formula	space group	method	ω<sub>p</sub> [eV]
orthorhombic Cu<sub>2</sub>Zn<sub>3</sub>Zr<sub>2</sub>	No. 65	ML-r2SCAN meta-GGA	4.2
tetragonal ordered Mg<sub>0.75</sub>Zn<sub>0.25</sub>Pd<sub>3</sub>	No. 123	ML-r2SCAN meta-GGA	5.3
tetragonal CaLaFe<sub>15</sub>Ni<sub>22</sub>	No. 123	ML-r2SCAN+rVV10	4.2
MgZr3Co2	P4/mmm	ML-r2SCAN meta-GGA	2.7
trigonal ordered Y<sub>3</sub>Si<sub>3.8</sub>Ge<sub>0.2</sub>	No. 152	ML-r2SCAN meta-GGA	2.0
triclinic Rb<sub>2</sub>Na<sub>2</sub>Zr<sub>5</sub>Ti<sub>8</sub>Ga<sub>5</sub>	No. 1	ML-r2SCAN meta-GGA	1.6
orthorhombic TiZr<sub>2</sub>RhAu<sub>2</sub>Ag<sub>3</sub>	No. 38	ML-r2SCAN meta-GGA	2.6
hexagonal TiCrB<sub>4</sub>	No. 191	ML-r2SCAN meta-GGA	3.7
orthorhombic La<sub>2</sub>Si	No. 62	ML-r2SCAN meta-GGA	1.8
ScFe5Pd6	Immm	ML-r2SCAN meta-GGA	4.6
HfCoPtIn	F-43m	ML-r2SCAN meta-GGA	2.8
Mg2AlTi9N12	P-3m1	ML-r2SCAN meta-GGA	4.0